Estimates, from a fitted model

Table. ML-estimated Vickers hardness [gigapascals].
MgTe2Se3 | 1.28
intermetallic IrPtCuPd | 2.18
Ta2TiAlC2 | 6.1
Lu2S0.04W0.96O6 | 8.2
europium indium copper sulfide (EuInCuS3) | 2.23
Mn2.66Rh5B1.7Si0.3 | 6.7
intermetallic HfTaTi [Im-3m] | 2.96
samarium rhodium silicide (SmRh3Si) | 5.3